# ML estimates for materials that may not exist (not simulated directly)

Calculations on triclinic Ag5 B6 Ir10 Si3 Y6 (P-1) with ML-r2SCAN yield a ΔH_f of -0.75 eV/atom.
Calculations on the (10-1) surface of SrBSiN3 (P21) (from the bulk band edges) with ML-HSE06 yield an E_vac − E_VBM of 4.65 eV.